Estimates for ideal, clean interfaces

{"formula": "α-NaFeO2-type KBiS2 (10-14) covered by monoclinic As2Se3 (010)", "xc": "surrogate r2SCAN+rVV10", "work of separation [J/m²]": 0.35}
{"formula": "α-Tl (0001) covered by hexagonal Mg (10-10)", "xc": "surrogate r2SCAN+rVV10", "work of separation [J/m²]": 1.11}
{"formula": "Ag (111) in contact with fluorite-structured BaF2 (111)", "xc": "surrogate r2SCAN+rVV10", "remark": "this method failed a lab check: a work of adhesion's change between two substrates", "work of separation [J/m²]": 0.44}
{"formula": "hexagonal Sm (0001) covered by hexagonal Hf5Ge3 (10-10)", "xc": "surrogate r2SCAN+rVV10", "work of separation [J/m²]": 2.9}
{"formula": "cubic BaO (100) covered by orthorhombic YSi (111)", "xc": "surrogate r2SCAN+rVV10", "remark": "this method failed a lab check: work of separation", "work of separation [J/m²]": 0.85}
{"formula": "hexagonal MoN (10-11) covered by tetragonal Pt2Si (100)", "xc": "surrogate r2SCAN+rVV10", "work of separation [J/m²]": 3.16}
{"formula": "Pa-3 PdAs2(110) on P63/mmc Zr(0001)", "xc": "surrogate r2SCAN+rVV10", "work of separation [J/m²]": 3.4}
{"formula": "B1 LiF (100) covered by cubic LaCd (111)", "xc": "surrogate r2SCAN+rVV10", "remark": "this method failed a lab check: work of separation", "work of separation [J/m²]": 0.44}
{"formula": "Im-3m Li(111) on I4/mcm Zr2Si(101)", "xc": "surrogate r2SCAN+rVV10", "work of separation [J/m²]": 1.83}
{"formula": "P4132 Ta3Al2C(110) on Pm-3m TbZn(110)", "xc": "surrogate r2SCAN+rVV10", "work of separation [J/m²]": 3.26}
{"formula": "B2 LiTl (100) covered by hexagonal Mg (0001)", "xc": "surrogate r2SCAN+rVV10", "work of separation [J/m²]": 1.14}
{"formula": "cubic SrSe (100) covered by skutterudite IrSb3 (110)", "xc": "surrogate r2SCAN+rVV10", "work of separation [J/m²]": 0.74}
{"formula": "Be (0001) in contact with rhombohedral perovskite-structured LaAlO3 (11−20)", "xc": "surrogate r2SCAN+rVV10", "remark": "this method failed a lab check: a work of adhesion's change between two substrates", "work of separation [J/m²]": 1.26}
{"formula": "Mg (0001) in contact with Mg-ended aluminium diboride-structured MgB2 (0001)", "xc": "surrogate r2SCAN+rVV10", "remark": "this method has passed no lab check, and failed one on pairs that react", "work of separation [J/m²]": 1.48}
{"formula": "body-centered cubic V (100) covered by tetragonal Zr2Si (211)", "xc": "surrogate r2SCAN+rVV10", "work of separation [J/m²]": 3.83}
{"formula": "R32 Ni3Se2(01-12) on Fd-3m LaRh2(100)", "xc": "surrogate r2SCAN+rVV10", "work of separation [J/m²]": 2.63}